{"formula": "Bi2Te3", "sg": "P63mc", "case": "(21-30) surface", "xc": "ML-r²SCAN+rVV10", "surface energy [J/m2]": 0.47}
{"formula": "Ra2AlSbO6", "sg": "Fm-3m", "case": "(100) surface", "xc": "ML-DFT (r2SCAN)", "surface energy [J/m2]": 1.02}
{"formula": "Li2ZrSO6", "sg": "P21/c", "case": "(10-2) facet", "xc": "ML-DFT (r2SCAN)", "surface energy [J/m2]": 0.72}
{"formula": "Cu(OH)Br", "sg": "C2/m", "case": "(001) facet", "xc": "ML-DFT (r2SCAN)", "surface energy [J/m2]": 0.14}
{"formula": "Mg2CdCu2S5", "sg": "I-4m2", "case": "(001) surface", "xc": "ML-DFT (r2SCAN)", "surface energy [J/m2]": 0.51}
{"formula": "VDy5Sc2", "sg": "R-3m", "case": "(10-17) facet", "xc": "ML-DFT (r2SCAN)", "surface energy [J/m2]": 1.06}
{"formula": "lithium aluminium chloride (LiAlCl4)", "sg": "R-3m", "case": "(02-21) facet", "xc": "ML-r²SCAN+rVV10", "surface energy [J/m2]": 0.15}
{"formula": "Mg3Nb2O7", "sg": "I4/mmm", "case": "(101) facet", "xc": "ML-r²SCAN+rVV10", "surface energy [J/m2]": 1.21}
{"formula": "Mn14FeGa", "sg": "Amm2", "case": "(001) facet", "xc": "ML-DFT (r2SCAN)", "surface energy [J/m2]": 1.62}
{"formula": "BaTe3O8", "sg": "P42/m", "case": "(211) facet", "xc": "ML-DFT (r2SCAN)", "surface energy [J/m2]": 0.62}
{"formula": "GdAlS3", "sg": "Pnma", "case": "(100) facet", "xc": "ML-DFT (r2SCAN)", "surface energy [J/m2]": 0.67}
{"formula": "RhMo2O6", "sg": "P42/mnm", "case": "(100) facet", "xc": "ML-DFT (r2SCAN)", "surface energy [J/m2]": 1.22}
{"formula": "Pr3CBr5", "sg": "C2/m", "case": "(010) facet", "xc": "ML-DFT (r2SCAN)", "surface energy [J/m2]": 0.21}
{"formula": "Zr3C2N", "sg": "P-3m1", "case": "(0001) facet", "xc": "ML-DFT (r2SCAN)", "surface energy [J/m2]": 2.94}
{"formula": "ErZnGa", "sg": "P63mc", "case": "(21-30) surface", "xc": "ML-DFT (r2SCAN)", "surface energy [J/m2]": 1.55}
{"formula": "anti-ThCr2Si2-type Gd2BiO2", "case": "(101) facet", "xc": "ML-DFT (r2SCAN)", "surface energy [J/m2]": 0.84}
{"formula": "Mg4FeO6", "sg": "R-3c", "case": "(11-20) facet", "xc": "ML-DFT (r2SCAN)", "surface energy [J/m2]": 1.14}
{"formula": "Sc2Si2Te3Se3", "sg": "P1", "case": "(1-10) facet", "xc": "ML-DFT (r2SCAN)", "surface energy [J/m2]": 0.27}
{"formula": "indium selenide iodide (InSeI)", "sg": "R3m", "case": "(11-20) facet", "xc": "ML-r²SCAN+rVV10", "surface energy [J/m2]": 0.34}
{"formula": "Sr2RuPtIn4", "sg": "Amm2", "case": "(019) facet", "xc": "ML-DFT (r2SCAN)", "surface energy [J/m2]": 0.84}
{"formula": "HfSiP", "sg": "I4/mmm", "case": "(001) surface", "xc": "ML-DFT (r2SCAN)", "surface energy [J/m2]": 1.09}
{"formula": "Mg4CdAg3Bi3S11", "sg": "R3m", "case": "(01-15) facet", "xc": "ML-DFT (r2SCAN)", "surface energy [J/m2]": 0.48}
{"formula": "Zn3Be10S13", "sg": "P63", "case": "(11-21) facet", "xc": "ML-r²SCAN+rVV10", "surface energy [J/m2]": 0.83}
{"formula": "Y2OsIr3", "sg": "R-3m", "case": "(10-11) facet", "xc": "ML-DFT (r2SCAN)", "surface energy [J/m2]": 2.15}